Estimates for ideal, clean interfaces

According to surrogate r2SCAN+rVV10, hexagonal MoN (10$\bar{1}$0)/hcp Tl (10$\bar{1}$0) has a work of interfacial separation of 1.39 J/m2. According to surrogate r2SCAN+rVV10, tetragonal Si$_3$Ge (110) [diamond structure (100)]/monoclinic ZrSe$_3$ (001) has a work of interfacial separation of 0.39 J/m2. According to surrogate r2SCAN+rVV10, orthorhombic YAlO$_3$ (001)/orthorhombic Si$_2$N$_2$O (100) has a work of interfacial separation of 3.63 J/m2. According to surrogate r2SCAN+rVV10, ZnO (10$\bar{1}$0) (wurtzite type) with an Al (111) overlayer (remark: this method failed a lab check: a work of adhesion's change between two substrates) has a work of separation (WoS) of 1.6 J/m2. At the surrogate r2SCAN+rVV10 level, trigonal Ni$_2$In$_3$ (01$\bar{1}$1)/cubic ErNiSb (110) (remark: this method failed a lab check: work of separation) shows a work of interfacial separation of 1.83 J/m2. According to surrogate r2SCAN+rVV10, VB (101) (CrB type) with a W (110) overlayer (remark: this method has passed no lab check, and failed one on pairs that react) has a work of separation (WoS) of 4.97 J/m2. At the surrogate r2SCAN+rVV10 level, tetragonal Zr$_5$Te$_4$ (110)/tetragonal Bi$_2$OS$_2$ (001) (remark: this method failed a lab check: work of separation) shows a work of interfacial separation of 0.66 J/m2. At the surrogate r2SCAN+rVV10 level, orthorhombic FeB (210)/α-NdB$_3$O$_6$ (10$\bar{1}$) (remark: this method failed a lab check: work of separation) shows a work of interfacial separation of 0.74 J/m2. According to surrogate r2SCAN+rVV10, tetragonal InGaAs$_2$ (100) [zincblende (110)]/rhombohedral Ba$_2$NF (10$\bar{1}$4) has a work of interfacial separation of 0.9 J/m2. At the surrogate r2SCAN+rVV10 level, cubic YSb (100)/C15 NdMg$_2$ (111) shows a work of interfacial separation of 1.38 J/m2. At the surrogate r2SCAN+rVV10 level, Pm-3m NbRh3(110) on P63/mmc Ho(0001) shows a work of interfacial separation of 4.58 J/m2. According to surrogate r2SCAN+rVV10, orthorhombic BaCl$_2$ (100)/cubic SnTe (100) has a work of interfacial separation of 0.42 J/m2. At the surrogate r2SCAN+rVV10 level, Pm-3m Ti3InN(110) on P-4m2 AlGaAs2(100) [zincblende (110)] (remark: this method failed a lab check: work of separation) shows a work of interfacial separation of 2.89 J/m2. At the surrogate r2SCAN+rVV10 level, rhombohedral MoB$_2$ (10$\bar{1}$1)/tetragonal YPO$_4$ (100) (remark: this method failed a lab check: work of separation) shows a work of interfacial separation of 1.22 J/m2. At the surrogate r2SCAN+rVV10 level, face-centered cubic Ag (111)/tetragonal K$_2$PdCl$_4$ (001) (remark: this method failed a lab check: work of separation) shows a work of interfacial separation of 0.29 J/m2. At the surrogate r2SCAN+rVV10 level, cubic Ba$_3$SnO (110)/hcp Lu (0001) shows a work of interfacial separation of 1.06 J/m2.